Estimates for ideal, clean interfaces

Li(110) (Im-3m) on SrMg2N2(10-11) (P-3m1) / estimated r2SCAN+rVV10 (remark: this method failed a lab check: work of separation) / work of separation W_sep: 0.8 J m⁻²
Fm-3m LaS(100) on I4mm Pb2ZrTiO6(110) [perovskite (100)] / estimated r2SCAN+rVV10 (remark: this method failed a lab check: work of separation) / work of separation W_sep: 2.4 J m⁻²
P63/mmc GaS(0001) on Fm-3m NaI(100) / estimated r2SCAN+rVV10 / work of separation W_sep: 0.2 J m⁻²
MgAg(110) (Pm-3m) on SrAl4O7(001) (C2/c) / estimated r2SCAN+rVV10 (remark: this method failed a lab check: work of separation) / work of separation W_sep: 1.4 J m⁻²
CoGa(110) (Pm-3m) on Ta2C(01-11) (P-3m1) / estimated r2SCAN+rVV10 / work of separation W_sep: 3.4 J m⁻²
ScSb(100) (Fm-3m) on TiC(100) (Fm-3m) / estimated r2SCAN+rVV10 / work of separation W_sep: 1.1 J m⁻²
Pm-3m VTc(110) on R-3m PdCoO2(01-12) / estimated r2SCAN+rVV10 / work of separation W_sep: 3.6 J m⁻²
AlInP2(100) (P-4m2) [zincblende (110)] on Na2S(111) (Fm-3m) / estimated r2SCAN+rVV10 / work of separation W_sep: 0.4 J m⁻²
Zr3AlN(021) (Cmcm) on YB12(111) (Fm-3m) / estimated r2SCAN+rVV10 / work of separation W_sep: 5.8 J m⁻²
Na(110) (Im-3m) on La(110) (Fm-3m) / estimated r2SCAN+rVV10 / work of separation W_sep: 0.8 J m⁻²
TiSe(10-10) (P6_3/mmc) on PtTe(0001) (R-3m) / estimated r2SCAN+rVV10 / work of separation W_sep: 0.5 J m⁻²
I4/m Nb5Te4(100) on Pca21 HfO2(100) / estimated r2SCAN+rVV10 (remark: this method failed a lab check: work of separation) / work of separation W_sep: 0.6 J m⁻²
Rh(001)–ZrO2(−111) (baddeleyite structure) interface / estimated r2SCAN+rVV10 (remark: this method failed a lab check: a work of adhesion's change between two substrates) / work of separation W_sep: 1.6 J m⁻²
NiSi2(110) (Fm-3m) on Mg(0001) (P6_3/mmc) / estimated r2SCAN+rVV10 / work of separation W_sep: 1.7 J m⁻²
Sr2Ru3O10(10-1) (C2/m) on Si(100) (Fd-3m) / estimated r2SCAN+rVV10 (remark: this method failed a lab check: work of separation) / work of separation W_sep: 3.8 J m⁻²
Fm-3m Ir(110) on P63mc CdS(10-10) / estimated r2SCAN+rVV10 (remark: this method failed a lab check: work of separation) / work of separation W_sep: 1.9 J m⁻²